Predictions of a model fitted to DFT:

Within ML-r²SCAN, the (001) facet of Au1 K1 S1 (space group Fddd) (from the bulk band edges) is found to have an electron affinity χ of 2.36 eV.
The (010) surface of Pr2Co(SeO4)2(TeO3)2 (space group P-1) (from the bulk band edges) was studied in ML-r2SCAN+U (remark: 4f levels left out), where its electron affinity χ equals 3.10 eV.